Estimated by a model fitted to DFT

Formula & Space group & System & Theory & Remark & Result \\
\hline
monoclinic HfO2 & P21/c & Cu on Hf's site next to interstitial vanadium (V, which isn't a vacancy) & estimated hybrid DFT (HSE06) & shallow levels aren't counted & (4-/3-) defect level above the top of the valence band 5.64 eV \\
wurtzite GaN & P63mc & O on N's site next to interstitial Cr & surrogate hybrid DFT (HSE06) & shallow levels aren't counted & (2+/3+) defect level above the top of the valence band 0.99 eV \\
α-alumina & #167 & pair made of interstitial Li and substitutional Si on the O site & ML-predicted hybrid DFT (HSE06) & shallow levels aren't counted & (+/3+) defect level above the top of the valence band 2.69 eV \\
ordered Hf$_{0.5}$Zr$_{0.5}$O$_{2}$ & #7 & pair made of Zr on the O site and substitutional F on the O site, ordered arrangement of the alloy atoms & estimated hybrid DFT (HSE06) & shallow levels aren't counted & (+/2+) defect level above the top of the valence band 3.49 eV \\
B1 magnesium oxide & - & pair made of substitutional Lu on the Mg site and substitutional Cu on the Mg site & ML-predicted hybrid DFT (HSE06) & shallow levels aren't counted & (+/2+) defect level above the top of the valence band 0.75 eV \\
h-boron nitride & - & pair made of substitutional Sr on the B site and substitutional C on the N site & ML-predicted hybrid DFT (HSE06) & shallow levels aren't counted & (+/2+) defect level above the top of the valence band 0.55 eV \\
alpha-quartz germanium dioxide & - & pair made of interstitial Be and substitutional Fe on the Ge site & ML-hybrid DFT (HSE06) & shallow levels aren't counted & (-/0) defect level above the top of the valence band 5.31 eV \\
4H-SiC & P63mc & interstitial C next to interstitial Li & surrogate hybrid DFT (HSE06) & shallow levels aren't counted & (+/2+) defect level above the top of the valence band 0.75 eV \\
carbon (C) & #227 & pair made of interstitial H and substitutional Cl & ML-hybrid DFT (HSE06) & shallow levels aren't counted & (0/+) defect level above the top of the valence band 3.37 eV \\
zincblende zinc selenide & - & pair made of a Zn vacancy and substitutional C on the Zn site & ML-estimated hybrid DFT (HSE06) & shallow levels aren't counted & (+/2+) defect level above the top of the valence band 0.08 eV \\
wurtzite AlN & P63mc & In on Al's site next to Zr on Al's site & ML-predicted hybrid DFT (HSE06) & shallow levels aren't counted & (-/0) defect level above the top of the valence band 5.05 eV \\
β-silicon nitride & - & pair made of substitutional C on the Si site and substitutional C on the Si site & estimated hybrid DFT (HSE06) & shallow levels aren't counted & (4-/2-) defect level above the top of the valence band 4.86 eV \\